Q: What does ML-r2SCAN meta-GGA give for amorphous Co72B23Cr5 (remark: a learned potential made the glass)?
A: The formation energy per atom is 0.0 eV atom⁻¹.

Q: What does ML-r2SCAN+rVV10 give for glassy Pb<sub>32.89</sub>Zr<sub>6.67</sub>Ti<sub>4</sub>Al<sub>0.89</sub>O<sub>55.56</sub> (remark: a learned potential made the glass)?
A: The formation energy per atom is -2.0 eV atom⁻¹.

Task: estimate the ML-r2SCAN+rVV10 result for glassy gallium-germanium-silicon-tellurium (29 at.% Ga, 26 at.% Ge, 9 at.% Si and 36 at.% Te) (remark: a learned potential made the glass).
Answer: formation energy per atom -0.1 eV atom⁻¹

Task: estimate the ML-r2SCAN+rVV10 result for glassy aluminum-oxygen-hydrogen (18 at.% Al, 74 at.% O and 8 at.% H, 2.249 g/cc) (remark: a learned potential made the glass).
Answer: formation energy per atom -1.9 eV atom⁻¹

Q: What does ML-r2SCAN+rVV10 give for amorphous Si87Ta13 oxide (remark: a learned potential made the glass)?
A: The formation energy per atom is -3.0 eV atom⁻¹.

Task: estimate the ML-r2SCAN+rVV10 result for glassy Sn<sub>24.8</sub>Si<sub>2.9</sub>Hf<sub>2.6</sub>W<sub>2.3</sub>O<sub>67.4</sub> (remark: a learned potential made the glass).
Answer: formation energy per atom -2.0 eV atom⁻¹

Task: estimate the ML-r2SCAN+rVV10 result for amorphous Zr57Ba30Ti13 oxide (remark: a learned potential made the glass).
Answer: formation energy per atom -3.5 eV atom⁻¹

Q: What does ML-r2SCAN+rVV10 give for glassy niobium-tellurium-selenium (22 at.% Nb, 20 at.% Te and 58 at.% Se) (remark: a learned potential made the glass)?
A: The formation energy per atom is -0.4 eV atom⁻¹.

Task: estimate the ML-r2SCAN+rVV10 result for amorphous Si48B39P13 oxide (remark: a learned potential made the glass).
Answer: formation energy per atom -2.7 eV atom⁻¹

Task: estimate the ML-r2SCAN+rVV10 result for glassy Ga<sub>20.5</sub>Zn<sub>17.9</sub>Al<sub>5.2</sub>O<sub>56.4</sub> (remark: a learned potential made the glass).
Answer: formation energy per atom -2.0 eV atom⁻¹

Q: What does ML-r2SCAN+rVV10 give for glassy Si<sub>22</sub>K<sub>9.1</sub>Zr<sub>6.8</sub>O<sub>62.1</sub> (remark: a learned potential made the glass)?
A: The formation energy per atom is -3.0 eV atom⁻¹.

Task: estimate the ML-r2SCAN+rVV10 result for amorphous Ga16In8Se76 (remark: a learned potential made the glass).
Answer: formation energy per atom -0.3 eV atom⁻¹

Q: What does ML-r2SCAN+rVV10 give for glassy molybdenum-silicon-nitrogen-hydrogen (65 at.% Mo, 17 at.% Si, 14 at.% N and 4 at.% H, 2.472 g/cc) (remark: a learned potential made the glass)?
A: The formation energy per atom is 0.0 eV atom⁻¹.

Task: estimate the ML-r2SCAN+rVV10 result for amorphous C75B25 at 2.718 g/cm³ (remark: a learned potential made the glass).
Answer: formation energy per atom 0.5 eV atom⁻¹

Task: estimate the ML-r2SCAN meta-GGA result for melt-quenched amorphous iron-boron (64 at.% Fe and 36 at.% B) (remark: a learned potential made the glass).
Answer: formation energy per atom 0.0 eV atom⁻¹

Q: What does ML-r2SCAN+rVV10 give for glassy In<sub>20.6</sub>Zn<sub>10.5</sub>Al<sub>9.3</sub>Ga<sub>1.7</sub>O<sub>57.9</sub> (remark: a learned potential made the glass)?
A: The formation energy per atom is -2.1 eV atom⁻¹.

Q: What does ML-r2SCAN meta-GGA give for amorphous W61H25Nb14 (remark: a learned potential made the glass)?
A: The formation energy per atom is 0.2 eV atom⁻¹.

Q: What does ML-r2SCAN meta-GGA give for melt-quenched amorphous scandium-palladium-cobalt-tantalum (54 at.% Sc, 25 at.% Pd, 12 at.% Co and 9 at.% Ta) (remark: a learned potential made the glass)?
A: The formation energy per atom is -0.4 eV atom⁻¹.

Q: What does ML-r2SCAN+rVV10 give for glassy Al<sub>25.7</sub>Ba<sub>17.9</sub>O<sub>56.4</sub> (remark: a learned potential made the glass)?
A: The formation energy per atom is -3.2 eV atom⁻¹.

Q: What does ML-r2SCAN+rVV10 give for glassy Si<sub>17.1</sub>Zn<sub>14.1</sub>Sn<sub>6.8</sub>O<sub>62</sub> (remark: a learned potential made the glass)?
A: The formation energy per atom is -2.3 eV atom⁻¹.

Q: What does ML-r2SCAN+rVV10 give for glassy tantalum-hafnium-silicon-hydrogen (30 at.% Ta, 28 at.% Hf, 12 at.% Si and 30 at.% H, 2.508 g/cc) (remark: a learned potential made the glass)?
A: The formation energy per atom is -0.2 eV atom⁻¹.

Q: What does ML-r2SCAN+rVV10 give for amorphous Si62B23Ba9Ti6 oxide (remark: a learned potential made the glass)?
A: The formation energy per atom is -2.9 eV atom⁻¹.

Q: What does ML-r2SCAN+rVV10 give for amorphous Se85Sn11Ge4 oxide (remark: a learned potential made the glass)?
A: The formation energy per atom is -1.2 eV atom⁻¹.

Task: estimate the ML-r2SCAN+rVV10 result for amorphous Sr45Si38B17 oxide (remark: a learned potential made the glass).
Answer: formation energy per atom -3.1 eV atom⁻¹